# Machine-learning estimates

[ML-r2SCAN+D3] amorphous S0.65Ga0.14Se0.13Si0.08 (remark: a learned potential made the glass): formation energy = -0.29 eV atom⁻¹
[ML-r²SCAN] amorphous Si0.84Y0.07Sr0.06Al0.03Ox (remark: a learned potential made the glass): formation energy = -3.00 eV atom⁻¹
[ML-r2SCAN+D3] amorphous Se0.35Ge0.33Te0.17Ga0.1Si0.05 (remark: a learned potential made the glass): formation energy = -0.16 eV atom⁻¹
[ML-r²SCAN] amorphous Te0.79Sc0.15Mg0.06Ox (remark: a learned potential made the glass): formation energy = -1.75 eV atom⁻¹
[ML-r2SCAN+D3] amorphous Te0.47Ge0.36S0.11As0.06 (remark: a learned potential made the glass): formation energy = 0.02 eV atom⁻¹
[ML-r²SCAN] amorphous magnesium silicon scandium oxynitride (Mg0.49Si0.45Sc0.06O1.076N0.269) (remark: a learned potential made the glass): formation energy = -2.57 eV atom⁻¹
[ML-r²SCAN] amorphous Sr0.52Si0.35Ti0.13O1.48 (remark: a learned potential made the glass): formation energy = -3.22 eV atom⁻¹
[ML-r²SCAN] amorphous Si62Sc38 oxynitride with 34% N (remark: a learned potential made the glass): formation energy = -2.50 eV atom⁻¹